| formula | symmetry | case | theory | remark | ionization potential [eV] |
|---|---|---|---|---|---|
| CuGeS3 | P21/c | (10-2) surface | ML-r2SCAN+rVV10 | - | 5.8 |
| Ni2AlZr2N5 | C2/m | (20-1) surface | ML-r²SCAN | - | 4.5 |
| Zn3CaN2I2 | Pbca | (010) surface | ML-r2SCAN+rVV10 | - | 5.4 |
| YTb3O6 | R-3 | (21-34) surface | ML-r2SCAN+rVV10 | 4f levels left out | 4.6 |
| Al3GaSb2As2 | I-42m | (102) surface | ML-r²SCAN | - | 5.2 |
| Tl2Se3O7 | P-1 | (011) surface | ML-r²SCAN | - | 6.2 |
| Na2CaOsO6 | P21/c | (10-2) surface | ML-r²SCAN | - | 4.9 |
| BiBaAsO6 | P312 | (11-20) surface | ML-r²SCAN | - | 6.8 |
| Na2Cu2ThSe4 | C2/m | (001) surface | ML-r2SCAN+rVV10 | - | 3.1 |
| SnSiO3 | R-3 | (0001) surface | ML-r2SCAN+rVV10 | - | 5.1 |
| Hf7TiO16 | F-43m | (111) surface | ML-r²SCAN | - | 7.1 |
| MgTe6O13 | R-3 | (2-1-13) surface | ML-r²SCAN | - | 6.2 |